amorphous Si–C–H (44 at.% Si, 48 at.% C and 8 at.% H, 2.221 g/cc) was studied in ML-r2SCAN (remark: a learned potential made the glass), where its ε_s equals 9.8. Within ML-r²SCAN+rVV10, amorphous Ti0.57Hf0.33W0.1O2.1 (remark: a learned potential made the glass) is found to have an energy of formation ΔE_f of -3.30 eV/atom. Na(110) on SiC(11−20) (4H structure) was studied in ML-r²SCAN+rVV10 (remark: this method failed a lab check), where its ideal work of separation equals 1.28 J/m^2. Within ML-r²SCAN+rVV10, amorphous Zr0.89W0.11OxNy (N/(N+O) = 0.14) (remark: a learned potential made the glass) is found to have an E of 133 GPa.